Machine-learning estimates, not calculations

Compound & Theory & Remark & Result \\
\hline
Fm-3m TaN(100) on P4/mbm V3B2(100) & ML-predicted r²SCAN+rVV10 & - & work of interfacial separation 5.22 J/m^2 \\
film of TlI(010) on CuGaSe$_2$(101) & ML-predicted r²SCAN+rVV10 & - & work of interfacial separation 0.36 J/m^2 \\
film of Pt$_2$Si(100) on Si$_3$Ge(210) [diamond structure (310)] & ML-predicted r²SCAN+rVV10 & this method failed a lab check: work of separation & work of interfacial separation 2.54 J/m^2 \\
film of V(110) on tetragonal BaTiO$_3$(100) & ML-predicted r²SCAN+rVV10 & this method failed a lab check: work of separation & work of interfacial separation 3.25 J/m^2 \\
I41md NbP(001) on P63/mmc Sr(10-11) & ML-predicted r²SCAN+rVV10 & - & work of interfacial separation 1.89 J/m^2 \\
film of LuN(100) on AlAs(110) & ML-predicted r²SCAN+rVV10 & - & work of interfacial separation 0.79 J/m^2 \\
Ti(0001) deposited on Sr-terminated SrVO$_3$(001) & ML-predicted r²SCAN+rVV10 & this method has passed no lab check, and failed one on pairs that react & work of separation (WoS) 1.77 J/m^2 \\
film of PtCoO$_2$(01-12) on IrO$_2$(100) & ML-predicted r²SCAN+rVV10 & - & work of interfacial separation 2.15 J/m^2 \\
Im-3m Na(100) on P63/mmc BaAgP(10-12) & ML-predicted r²SCAN+rVV10 & this method failed a lab check: work of separation & work of interfacial separation 0.64 J/m^2 \\
film of BaHCl(101) on OsAl$_2$(110) & ML-predicted r²SCAN+rVV10 & - & work of interfacial separation 1.35 J/m^2 \\
W(110) on MoO2(100) (tugarinovite structure) & ML-predicted r²SCAN+rVV10 & this method has passed no lab check, and failed one on pairs that react & work of separation (WoS) 2.8 J/m^2 \\
film of TaIr$_3$(100) on Ni(111) & ML-predicted r²SCAN+rVV10 & - & work of interfacial separation 5.47 J/m^2 \\
P63/mcm Zr5Si3(0001) on R-3m TlBiS2(0001) & ML-predicted r²SCAN+rVV10 & this method failed a lab check: work of separation & work of interfacial separation 1.49 J/m^2 \\
film of SrHg(100) on Al(111) & ML-predicted r²SCAN+rVV10 & - & work of interfacial separation 1.47 J/m^2 \\
film of Ru$_5$Si$_3$(010) on NiSi$_2$(111) & ML-predicted r²SCAN+rVV10 & - & work of interfacial separation 3.51 J/m^2 \\
film of Nb$_2$B$_3$(010) on InGaP$_2$(100) [zincblende (110)] & ML-predicted r²SCAN+rVV10 & this method failed a lab check: work of separation & work of interfacial separation 2.73 J/m^2 \\
film of Pm(0001) on trigonal SiO$_2$(10-10) & ML-predicted r²SCAN+rVV10 & this method failed a lab check: work of separation & work of interfacial separation 3.11 J/m^2 \\
film of PtGe(101) on BP(110) & ML-predicted r²SCAN+rVV10 & this method failed a lab check: work of separation & work of interfacial separation 2.08 J/m^2 \\
film of MgAg(110) on Mg$_2$V$_2$O$_7$(010) & ML-predicted r²SCAN+rVV10 & this method failed a lab check: work of separation & work of interfacial separation 1.04 J/m^2 \\
film of AlB2-type YSi$_2$(10-10) on CuAl$_2$(110) & ML-predicted r²SCAN+rVV10 & - & work of interfacial separation 1.82 J/m^2 \\
film of CuTe(001) on CuAlSe$_2$(101) & ML-predicted r²SCAN+rVV10 & this method failed a lab check: work of separation & work of interfacial separation 0.21 J/m^2 \\
RuAl(110) deposited on Bi$_2$O$_3$(−101) & ML-predicted r²SCAN+rVV10 & this method failed a lab check: a work of adhesion's change between two substrates & work of separation (WoS) 1.51 J/m^2 \\
film of PtSn$_2$(111) on PdS$_2$(001) & ML-predicted r²SCAN+rVV10 & this method failed a lab check: work of separation & work of interfacial separation 0.52 J/m^2 \\
film of Cu$_3$Au(111) on YMg(110) & ML-predicted r²SCAN+rVV10 & - & work of interfacial separation 2.78 J/m^2 \\
film of Ta$_5$N$_6$(0001) on TiS$_2$(0001) & ML-predicted r²SCAN+rVV10 & this method failed a lab check: work of separation & work of interfacial separation 2.43 J/m^2 \\
film of MoB(001) on ScVO$_4$(101) & ML-predicted r²SCAN+rVV10 & this method failed a lab check: work of separation & work of interfacial separation 1.03 J/m^2 \\
film of tetragonal ZrO$_2$(101) on FeSe$_2$(010) & ML-predicted r²SCAN+rVV10 & - & work of interfacial separation 0.49 J/m^2 \\
film of Ni$_3$C(01-12) on AlB$_2$(0001) & ML-predicted r²SCAN+rVV10 & - & work of interfacial separation 4.61 J/m^2 \\
P63/mmc Mg(10-11) on I4/mcm CuAl2(101) & ML-predicted r²SCAN+rVV10 & - & work of interfacial separation 1.8 J/m^2 \\
film of LiTl(100) on ZnF$_2$(101) & ML-predicted r²SCAN+rVV10 & this method failed a lab check: work of separation & work of interfacial separation 1.84 J/m^2 \\
Im-3m Nb(110)/P63/mmc BaNiO3(11-20) & ML-predicted r²SCAN+rVV10 & this method failed a lab check: work of separation & work of interfacial separation 4.73 J/m^2 \\
film of PdCoO$_2$(01-12) on LiPb(01-12) & ML-predicted r²SCAN+rVV10 & - & work of interfacial separation 1.92 J/m^2 \\